Machine-learning estimates, not calculations

Formula & Space group & System & Functional & Result \\
\hline
monoclinic ZrO2 & - & Hf at a site normally held by Zr and Li substituting for Zr side by side & ML-HSE06 & binding energy, neutral complex from neutral partners 0.03 eV \\
m-HfO2 & - & complex of Al on the Hf site and Be substituting for Hf & ML-predicted HSE06 & complex binding energy, Al_Hf(-1) + Be_Hf(-2) → Al_Hf–Be_Hf(-3) -0.03 eV \\
β-Ga2O3 & - & In on Ga's site next to Y on Ga's site & ML-predicted HSE06 & binding energy of the pair in charge state 0 -0.02 eV \\
wurtzite BeO & P63mc & Si-on-Be substitution paired with a single H interstitial at nearest-neighbour distance & ML-estimated HSE06 & neutral binding energy 3.29 eV \\
bixbyite In2O3 & - & Sc on In's site next to interstitial F & surrogate HSE06 & binding energy of the complex formed via Sc_In(0) + F_i(0) → Sc_In–F_i(0) 0.42 eV \\
4H-SiC & - & complex of a H_Si substitution and zinc replacing a silicon atom & ML-predicted HSE06 & binding energy (positive if they attract) (H_Si(0) + Zn_Si(0) → H_Si–Zn_Si(0)) 1.14 eV \\
hafnon, HfSiO4 & - & Ge on Si's site next to Zn on Hf's site & ML-estimated HSE06 & neutral-state association energy 0.3 eV \\
zinc-blende GaAs & - & complex of a gallium atom occupying an arsenic site and germanium replacing a gallium atom & estimated HSE06 & binding energy in the neutral charge state 1.75 eV \\
bulk 2H-MoS2 & - & interstitial hydrogen next to an extra, interstitial lithium atom & estimated HSE06 & Fermi-level-dependent binding energy at the conduction band's bottom 0.92 eV \\
diamond (C) & - & Ge on C's site next to interstitial Ni & ML-estimated HSE06 & binding energy (positive if they attract) (between neutral defects) 0.24 eV \\
wurtzite GaN & P63mc & complex of Na at a Ga site and a H_i interstitial & ML-HSE06 & E_B (neutral) 4.42 eV \\
rutile GeO2 & P42/mnm & Te at an O site next to a C_i interstitial & estimated HSE06 & fixed-charge binding energy for Te_O(0) + C_i(0) → Te_O–C_i(0) 0.57 eV \\
c-Si & - & first-neighbour pair formed by the Al-on-Si substitution and Cl occupying one Si site & ML-HSE06 & pair binding energy at total charge +1 1.83 eV \\
zinc-blende AlAs & F-43m & Zn-on-Al substitution next to the Ga_As substitutional defect & surrogate HSE06 & pair binding energy for a Fermi level at mid-gap 0.05 eV \\
HfZrO4 & Pc & Ca_Hf-Ti_Hf complex, an ordered alloy & ML-estimated HSE06 & binding energy of the complex formed via Ca_Hf(-2) + Ti_Hf(-2) → Ca_Hf–Ti_Hf(-4) -0.57 eV \\
wurtzite AlN & - & Ag_Al-In_Al complex & ML-predicted HSE06 & binding energy of the neutral pair 0.06 eV \\